Machine-learned estimates follow: all values approximate what the named method would give, and none is a calculation or measurement. Some random noise has been added.

Within ML-predicted DFT-HSE06, the association energy (neutral pair from neutral constituents, isolated defects minus complex) for the Cl_O–Cr_i complex in cuprite (cuprous oxide) comes to 0.8 eV.
This section concerns a nearest-neighbor Fe_i–O_S pair in 2H-MoS2 (P6_3/mmc), whose association energy (neutral pair from neutral constituents, positive = bound) in ML-predicted DFT-HSE06 is 0.17 eV.
For gold at an interstitial site paired with manganese at an interstitial site in α-quartz germanium oxide (P3$_{1}$21), we find the ML-predicted DFT-HSE06 binding energy (> 0 is attractive) for neutral pair from neutral constituents to be about 2.14 eV.
In the ML-predicted DFT-HSE06 description of a Mn atom occupying a Mo lattice site adjacent to interstitial Ta in molybdenite (molybdenum disulfide) (#194), the complex binding energy (neutral defects, energy released on pairing) is 1.6 eV.
The complex binding energy (positive if bound) for neutral pair from neutral constituents that ML-predicted DFT-HSE06 assigns to Zr on Ga's site next to interstitial Fe in wurtzite GaN (P63mc) is 0.8 eV.
